Machine-learning estimates, not calculations

With ML-estimated r²SCAN+rVV10, we obtain for Nb₃Si₂(100) (P4/mbm) on top of NbGe₂(10-10) (P6₂22) an ideal work of separation (W_sep) of 3.73 J/m^2.